Machine-learning estimates, not calculations

{"compound": "orthorhombic Ca2Ge(001) covered by tetragonal InBi(001)", "method": "ML-r2SCAN+rVV10", "remark": "this method failed a lab check: work of separation", "work of separation (WoS) [J/m²]": 1}
{"compound": "cubic SrO(100) covered by cubic ZrOS(100)", "method": "ML-r2SCAN+rVV10", "work of separation (WoS) [J/m²]": 1.5}